Estimates, from a fitted model

# ML-estimated bulk modulus [GPa]; ML-estimated formation enthalpy [eV atom⁻¹]
Nb0.59Ta0.41 is 180 -0.05
Sn(Mo3Se4)2 is 59 -0.55
La0.3Ce0.7Se (Fm-3m, No. 225) is 70 -2.13
CeRh0.05Pt2.95B is 160 -0.89
Os0.93Rh0.07 is 390 -0.02
Hg1 In2 O4 is 150 -1.51
NaV(TiO3)2 is 140 -2.98
Sb3TeI (R3m) is 29 -0.14
Ta0.97Nb0.03N is 340 -1.21
B2 Fe3 Ga1 Ge1 W5 is 280 -0.21
Co1 Ge3 Li2 O8 is 120 -1.99
YbI2 (ytterbium diiodide) is 17 -1.75
Na0.71Ca0.29Mg0.46Ti0.54Ge2O6 is 100 -2.39
ScAu4 is 140 -0.53
Ga1.8Si0.2S3 is 48 -0.98
Bi1 S1 Sb1 Se2 is 40 -0.29
As4 H4 I1 O6 P1 (P6/mmm, No. 191) is 20 -0.97
BiCl3O9 is 25 -0.25
Br2 F10 Hf1 is 16 -2.03
La2 O6 Rb3 Y1 is 74 -2.93
As1 Sr1 is 46 -1.20
Mn2N is 140 -0.38
Hf0.874V0.046Se is 110 -1.31
Ba2CoBO5 is 80 -2.58